{"compound": "Mg₂HgSe₃", "space_group": "Cc", "method": "ML-r²SCAN", "formation energy [eV/atom]": -1.04}
{"compound": "TlLiO", "space_group": "Pnma", "method": "ML-G0W0 with spin-orbit coupling", "estimated band gap [eV]": 1.86}
{"compound": "Ba₂SrCrS₆", "space_group": "P2₁/c", "method": "ML-r²SCANh", "electronic permittivity": 8.6}
{"compound": "CuZr3Co3SnBi2", "space_group": "P3m1", "method": "ML-r²SCAN+rVV10", "estimated band gap [eV]": 0.65}
{"compound": "MgF₂ (110) (P4₂/mnm)/LaN (100) (Fm3̄m) heterojunction, fit 2", "method": "ML-r²SCAN+rVV10 with HSE06 band edges", "valence offset (film less substrate) [eV]": -7.00}
{"compound": "B-Ti-La glass (22 at.% Ti and 21 at.% La, balance B)", "method": "ML-r²SCAN", "remark": "a learned potential made the glass; the modulus is about 15% above a fully relaxed glass's", "Young's modulus [GPa]": 109}
{"compound": "TiZrRe4", "space_group": "P63mc", "system": "(10-10) surface", "method": "ML-r²SCAN", "work function [eV]": 3.94}
{"compound": "SiYTaON glass (20.3 at.% Si, 10.2 at.% Y, 4.6 at.% Ta, 60.4 at.% O and 4.5 at.% N)", "method": "an ML model of a learned potential", "density [g/cm³]": 3.96}
{"compound": "Y3FePt12", "space_group": "P4/mmm", "system": "(111) surface", "method": "ML-r²SCAN", "work function [eV]": 4.32}
{"compound": "CuCl (110) (F4̄3m)/Al₂O₃ (112̄3) (R3̄c) heterojunction", "method": "ML-r²SCAN+rVV10 with HSE06 band edges", "valence offset (film less substrate) [eV]": 2.75}
{"compound": "Zn₃AlPS₃", "space_group": "R3m", "method": "ML-SCAN", "formation energy [eV/atom]": -0.90}
{"compound": "C₁₈H₂₂CuN₄O₈Mg₂", "space_group": "P1̄", "method": "ML-r²SCAN+rVV10", "estimated band gap [eV]": 1.87}
{"compound": "Ca₆Si₃Sn₄Ge₂", "space_group": "I4/mmm", "system": "Ca vacancy migration, path: the easiest", "method": "ML-r²SCAN on a learned potential's paths", "migration barrier [eV]": 0.84}
{"compound": "junction between Al₀.₅In₀.₅As and InSb₀.₁₂₅As₀.₈₇₅ on a (001) GaSb substrate", "method": "ML-HSE06 + spin-orbit coupling", "remark": "this method failed a lab check", "electron barrier from the first layer into the second [eV]": -0.61}
{"compound": "MgCl₂", "space_group": "Ibam", "system": "T = 300 K", "method": "ML-r²SCAN+rVV10", "isotopically pure lattice thermal conductivity [W/(m K)]": 2.69}
{"compound": "Hf4BN2", "space_group": "C2/m", "system": "(10-1) surface", "method": "ML-r²SCAN", "surface energy [J/m2]": 1.90}
{"compound": "CsPb₆BiNiTh₆O₂₁", "space_group": "P1", "method": "ML-r²SCAN", "bulk modulus [GPa]": 57}
{"compound": "Hf₃Cu₁₆Mo₃Ir₃Pd₂", "space_group": "P2₁/m", "method": "ML-r²SCAN", "plasma frequency [eV]": 2.73}
{"compound": "MgTi2CON", "space_group": "P4/nmm", "method": "ML-r²SCAN", "shear modulus [GPa]": 181}
{"compound": "EuPO3F", "space_group": "P21/c", "method": "ML-r²SCAN and r²SCAN+rVV10", "static dielectric constant": 8.2}
{"compound": "tantalum boron oxide glass (Ta₀.₆₆B₀.₃₄O₂.₁₆)", "method": "ML-r²SCAN+rVV10", "remark": "a learned potential made the glass", "density [g/cm³]": 6.05}
{"compound": "amorphous Ga44Si14S42", "method": "ML-r²SCAN+rVV10", "remark": "a learned potential made the glass", "density [g/cm³]": 3.64}
{"compound": "Sc₃B₂(101̄0) surface", "space_group": "P3̄m1", "method": "ML-r²SCAN", "work function [eV]": 2.92}
{"compound": "Zr₆Tc₃WC₁₀", "space_group": "Pmmm", "system": "W–Zr antisite pair, charge: 0", "method": "ML-r²SCAN", "energy to exchange two nearby atoms [eV]": 0.39}
{"compound": "Ag₃SbS₄", "space_group": "Pmn2₁", "system": "N interstitial (Nᵢ)", "method": "an ML model of the study of a defect (r²SCAN, against HSE06's band edges)", "remark": "further charges may be stable", "defect's formation energy in mid-gap, under the growth that favours it [eV]": 3.49}
{"compound": "Rb₂SnBr₃Cl", "space_group": "Immm", "method": "ML-r²SCAN+rVV10", "hole mass [m_e]": 0.165}
{"compound": "ordered BaZr₀.₇₅Ti₀.₂₅O₃", "space_group": "P1", "method": "ML-r²SCAN", "remark": "without LO-TO splitting", "highest zone-center phonon [cm-1]": 798}
{"compound": "film of YB₂ on CdS (0001)", "method": "ML-r²SCAN", "interface energy [J/m²]": -1.10}
{"compound": "film of CaMg₂N₂ (0001) (P3̄m1) on SiO₂ (011̄1) (P3₂21), fit 3", "method": "ML-r²SCAN+rVV10", "remark": "this method failed a lab check", "work of separation [J/m²]": 2.19}
{"compound": "junction between Bi₀.₅La₀.₅GaO₃ and CaHfO₃ on a (001) KTaO₃ substrate", "method": "an ML model of a dielectric-dependent hybrid + spin-orbit coupling", "remark": "this method failed a lab check", "electron barrier from the first layer into the second [eV]": 1.64}
{"compound": "ordered Sr₁.₇₅Ca₀.₂₅V₂O₇", "space_group": "Fd3̄m", "method": "ML-r²SCAN", "electron effective mass [m_e]": 6.8}
{"compound": "Ni₂Si (100) (Pnma) on top of BaHI (001) (P4/nmm)", "method": "ML-r²SCAN+rVV10 with HSE06 band edges", "remark": "this method failed a lab check", "electron barrier [eV]": 1.47}